Machine-learning estimates, not calculations

compound  functional  remark  result
Fm-3m Rh2P(111) on P63/mmc Zr2InN(10-10)  ML-estimated r²SCAN+rVV10  -  ideal work of separation (W_sep) 2.24 J m⁻²
film of fcc copper(110) on cubic lanthanum dihydride (111)  ML-estimated r²SCAN+rVV10  -  ideal work of separation (W_sep) 2.2 J m⁻²
film of orthorhombic CaTi₂O₄(021) on cubic CoGa(110)  ML-estimated r²SCAN+rVV10  -  ideal work of separation (W_sep) 2.76 J m⁻²
film of tetragonal yttrium disilicide (103) on orthorhombic Ti₃B₄(001)  ML-estimated r²SCAN+rVV10  -  ideal work of separation (W_sep) 2.92 J m⁻²
film of cubic magnesium aluminate (100) on tetragonal copper cadmium germanium selenide (001)  ML-estimated r²SCAN+rVV10  -  ideal work of separation (W_sep) 0.87 J m⁻²
Fm-3m NiSi2(110) on Fm-3m KH(110)  ML-estimated r²SCAN+rVV10  this method failed a lab check: work of separation  ideal work of separation (W_sep) 1.28 J m⁻²
film of NiAs-type rhodium monotelluride (101̄0) on η′-Cu₆Sn₅(001)  ML-estimated r²SCAN+rVV10  -  ideal work of separation (W_sep) 1.26 J m⁻²
C2/m TaAs2(10-1) on Fd-3m C(111)  ML-estimated r²SCAN+rVV10  this method failed a lab check: work of separation  ideal work of separation (W_sep) 2.93 J m⁻²
film of NaTl-type LiGa(110) on monoclinic Cu₂SiSe₃(010)  ML-estimated r²SCAN+rVV10  this method failed a lab check: work of separation  ideal work of separation (W_sep) 1.22 J m⁻²
film of cubic TbNiSb(110) on monoclinic tantalum pentoxide (110)  ML-estimated r²SCAN+rVV10  -  ideal work of separation (W_sep) 1.72 J m⁻²
film of fluorite-type dysprosium dihydride (111) on rhombohedral aluminum fluoride (0001)  ML-estimated r²SCAN+rVV10  this method failed a lab check: work of separation  ideal work of separation (W_sep) 1.12 J m⁻²
P63mc PbI2(0001) on P63/mmc SrAgP(10-10)  ML-estimated r²SCAN+rVV10  -  ideal work of separation (W_sep) 0.35 J m⁻²
film of antiperovskite Na₃OCl(110) on scheelite-type zirconium germanate (112)  ML-estimated r²SCAN+rVV10  -  ideal work of separation (W_sep) 0.77 J m⁻²
Pm-3m HoMg(110) on P63/mmc Dy(0001)  ML-estimated r²SCAN+rVV10  -  ideal work of separation (W_sep) 2.04 J m⁻²
film of C15 PrMg₂(100) on antiperovskite Na₃OCl(100)  ML-estimated r²SCAN+rVV10  this method failed a lab check: work of separation  ideal work of separation (W_sep) 1.79 J m⁻²
film of C15 MgCu₂(100) on trigonal titanium diselenide (0001)  ML-estimated r²SCAN+rVV10  -  ideal work of separation (W_sep) 1.28 J m⁻²
film of cubic Mo₃Ga(110) on silicon carbide (110) (F4̄3m)  ML-estimated r²SCAN+rVV10  this method failed a lab check: work of separation  ideal work of separation (W_sep) 4.02 J m⁻²
Os(0001) on ZrSi2(001) (C49 structure)  ML-estimated r²SCAN+rVV10  this method has passed no lab check, and failed one on pairs that react  separation work 4.07 J m⁻²
P4/mmm PdHg(110) on F-43m ZnTe(111)A  ML-estimated r²SCAN+rVV10  this method failed a lab check: work of separation  ideal work of separation (W_sep) 0.82 J m⁻²
P4/mbm Nb3B2(100) on P41212 Ti5Si4(100)  ML-estimated r²SCAN+rVV10  -  ideal work of separation (W_sep) 5.02 J m⁻²
film of orthorhombic Pd₃S(110) on tetragonal copper gallium sulfide (110)  ML-estimated r²SCAN+rVV10  this method failed a lab check: work of separation  ideal work of separation (W_sep) 1.38 J m⁻²
R32 Ni3S2(01-12) on Pm-3m PrCd(100)  ML-estimated r²SCAN+rVV10  -  ideal work of separation (W_sep) 3.41 J m⁻²
P63/mmc Ti(10-10) on Fm-3m Ar(110)  ML-estimated r²SCAN+rVV10  this method failed a lab check: work of separation  ideal work of separation (W_sep) 0.15 J m⁻²
film of trigonal nickel ditelluride (0001) on tetragonal tantalum dioxide (101)  ML-estimated r²SCAN+rVV10  -  ideal work of separation (W_sep) 0.92 J m⁻²
film of NaCl-type terbium monotelluride (100) on chalcopyrite zinc tin antimonide (100)  ML-estimated r²SCAN+rVV10  this method failed a lab check: work of separation  ideal work of separation (W_sep) 0.84 J m⁻²
film of cubic Laves phase HfMo₂(111) on hexagonal nickel antimonide (0001)  ML-estimated r²SCAN+rVV10  -  ideal work of separation (W_sep) 4.26 J m⁻²
film of rhombohedral NaRhO₂(101̄4) on rhombohedral SnSb₂Te₄(0001)  ML-estimated r²SCAN+rVV10  -  ideal work of separation (W_sep) 0.65 J m⁻²
film of trigonal platinum diselenide (0001) on cubic gallium nitride (100)  ML-estimated r²SCAN+rVV10  this method failed a lab check: work of separation  ideal work of separation (W_sep) 1.24 J m⁻²
film of hexagonal niobium disilicide (0001) on AlB2-type ThNi₂(0001)  ML-estimated r²SCAN+rVV10  -  ideal work of separation (W_sep) 4.59 J m⁻²
film of fcc platinum(111) on tetragonal Hf₂Ge(112)  ML-estimated r²SCAN+rVV10  -  ideal work of separation (W_sep) 5.92 J m⁻²
film of orthorhombic cesium lead bromide (010) on tetragonal barium orthostannate (001)  ML-estimated r²SCAN+rVV10  -  ideal work of separation (W_sep) 0.67 J m⁻²
I41/amd LuPO4(100) on P42/mnm TiO2(100)  ML-estimated r²SCAN+rVV10  -  ideal work of separation (W_sep) 0.46 J m⁻²